Surrogate-model predictions

At the ML-HSE06 level, the Ga_Zr-S_O complex in monoclinic ZrO2 in P21/c (remark: shallow levels aren't counted) shows a +7/+5 ionization level above the VBM of 0.39 eV.
At the estimated r2SCAN level, the interstitial Cr atom in charge state +1 in TiO2 (anatase) shows a rate-limiting migration barrier of 0.97 eV.
At the ML-estimated r2SCAN level, Pd interstitial in the +1 charge state in La2O3 in P-3m1 (hexagonal) shows a migration barrier of 0.84 eV.
According to ML-estimated HSE06, N on O's site next to P on Hf's site in HfO2 in Pca21 (remark: shallow levels aren't counted) has a 0/-2 level relative to the VBM of 4.56 eV.
According to estimated HSE06, W on Ga's site next to interstitial Fe in wurtzite GaN has a defect-pair binding energy for W_Ga(+1) + Fe_i(+1) → W_Ga–Fe_i(+2) of -0.04 eV.
At the ML-HSE06 level, Li on Zn's site next to Ta on Zn's site in crystalline InGaZnO4, with Ga and Zn ordered in rows (remark: shallow levels aren't counted) shows a transition level below conduction band (+2/+1) of 0.22 eV.
According to surrogate HSE06, C_i(-2) in Si2N2O in Cmc21 (orthorhombic) has a migration barrier of 2 eV.
According to estimated HSE06, the 1NN complex of the Cu_i defect with a single Na interstitial in α-quartz SiO2 has a pair binding energy at total charge +3 of -1.44 eV.
At the ML-estimated HSE06 level, the 1NN complex of an extra K atom between lattice sites with Be occupying one Ga site in zinc-blende GaAs shows a binding energy at E_F = the conduction band's bottom of 0.37 eV.
At the ML-HSE06 level, a complex of silicon in place of one arsenic atom and an extra, interstitial chlorine atom in cubic BAs in F-43m shows an equilibrium binding energy at the valence band's top of 1.14 eV.
At the ML-HSE06 level, a Ni_i interstitial next to an extra, interstitial O atom in diamond (C) (remark: shallow levels aren't counted) shows a transition level above valence band (+1/0) of 1.98 eV.
According to estimated r2SCAN, migration of the vanadium interstitial in bixbyite Sc2O3 (charge state 0) has a migration barrier of 1.83 eV.